These calculated values have been blurred a little, so none is exact

Crystal & Space group & Case & Functional & Remark & 3D migration barrier [eV] \\
\hline
GeO2 & P3121 & Ti migration by the interstitial mechanism, α-quartz, charge +2 & approximate DFT-r2SCAN & At the highest saddle the closed shell isn't the lowest electronic state & 2.46 \\